The numbers that follow are not calculations or measurements: all are machine-learned estimates of what the specified method would give. Some random noise has been added.

Property: interfacial work of separation; system: the RuAl(110)/Sr-ended SrHfO3(101) (orthorhombic perovskite structure) interface after the addition of F at 0.45 monolayer coverage (remark: not checked against measurements); surrogate r2SCAN value: 1.24 J/m2.
The table lists the surrogate r2SCAN impurity-modified work of separation for Cu(001) in contact with CrB-type TaB(111) across an interface containing O at a dose of 8.6e14 cm^-2 (remark: not checked against measurements) as about 1.12 J/m2.
Modelling the Pd(001)/TiN(001) (rock salt structure) junction incorporating 11.2 Ti atoms per square nanometre (remark: this method has passed no lab check, and failed one on pairs that react) with surrogate r2SCAN+rVV10, one finds that the work of adhesion (energy per area to part the interface into relaxed surfaces, leaving the impurity where the energy is lower) is about 3.92 J/m².
Going by surrogate r2SCAN, the work of separation after relaxation for NiAl(110)/MoC(10-10) (tungsten carbide structure) with C at an areal density of 12.2 nm^-2 between film and substrate (remark: not checked against measurements) should be 2.3 J/m2.
For the work of separation of the Mg(0001)/V-ended V3Si(001) (A15 structure) boundary decorated with S at a coverage of 1/3 ML (remark: this method has passed no lab check, and failed one on pairs that react), surrogate r2SCAN+rVV10 yields about 1.42 J/m2.
The surrogate r2SCAN+rVV10 value of the work of adhesion (energy per area to part the interface into relaxed surfaces, leaving the impurity where the energy is lower) for Rh(111)/olivine-type BeAl2O4(100) with H at a dose of 1.0e15 cm^-2 between film and substrate (remark: this method failed a lab check: a work of adhesion's change between two substrates) is 1.18 J/m².
If you need the relaxed separation work for La(111) on B-ended aluminium diboride-type ZrB2(0001) with 0.43 ML of S where the two meet (remark: not checked against measurements), surrogate r2SCAN gives 3.69 J/m².
The table lists the surrogate r2SCAN work of adhesion (energy per area to part the interface into relaxed surfaces, leaving the impurity where the energy is lower) for Sc(0001) in contact with B-ended aluminium diboride-type HfB2(0001) across an interface containing 6.7e14 atoms/cm² of H (remark: not checked against measurements) as about 6.3 J/m2.
Next is an overlayer of Ag(111) on ζ-Fe2N-type W2C(101) with B impurities at 1.4e15 cm⁻² at the buried interface (remark: this method has passed no lab check, and failed one on pairs that react), where surrogate r2SCAN+rVV10 puts the relaxed film-substrate work of separation at about 1.7 J/m2.
The predicted interfacial work of separation for Ru(0001) in contact with rock salt-type SrO(110) across an interface containing 6.2 C atoms per square nanometre (remark: this method failed a lab check: a work of adhesion's change between two substrates), using surrogate r2SCAN+rVV10, is about 2.3 J/m².
Property: impurity-modified work of separation; system: the Sn(100)-on-Nb2O5(111) (B-type pentoxide structure) interface carrying Mg at 0.80 monolayer coverage (remark: this method failed a lab check: a work of adhesion's change between two substrates); surrogate r2SCAN+rVV10 value: about 1.7 J/m2.
When the interface between Ir(001) and CaF2(111) (fluorite structure) containing 6.9 atoms/nm² of N (remark: this method failed a lab check: a work of adhesion's change between two substrates) is treated with surrogate r2SCAN+rVV10, the separation energy per unit area (after relaxation, impurity kept on the side that minimizes the energy) is 0.4 J/m2.
With the surrogate r2SCAN functional, the work of separation (relaxed separated slabs minus the joined interface, per unit area, with the impurity on its preferred side) for the Pb(111)/RuB2(110) (ruthenium diboride structure) interface with 7.3 atoms of B per square nanometre (remark: not checked against measurements) works out to 1.23 J/m².
As for a film of Sr(111) on N-ended Ta2N(-12-11) (ε-Fe2N structure) with an amount of B equivalent to 1.43 ML at the interface (remark: this method has passed no lab check, and failed one on pairs that react), the relaxed work of adhesion with surrogate r2SCAN+rVV10 comes out at 3.2 J/m2.
At the surrogate r2SCAN+rVV10 level, the relaxed work of separation for Bi(0001) on NiSi(210) (MnP structure) with O at an areal density of 7.1 nm^-2 between them (remark: this method has passed no lab check, and failed one on pairs that react) is 0.7 J/m2.
The value we adopt for the surrogate r2SCAN+rVV10 interfacial work of separation of an overlayer of Cd(0001) on B-ended AlB2(0001) (aluminium diboride structure) with 1.8 atoms/nm² of Cl at the buried interface (remark: this method has passed no lab check, and failed one on pairs that react) is 1.2 J/m².
Turning to V2C(110) (ζ-Fe2N structure) coated with CuAu(101), with S at an areal density of 11.7 nm^-2 at the boundary (remark: this method has passed no lab check, and failed one on pairs that react), the surrogate r2SCAN+rVV10 separation energy per unit area (after relaxation, impurity kept on the side that minimizes the energy) amounts to about 1.4 J/m².
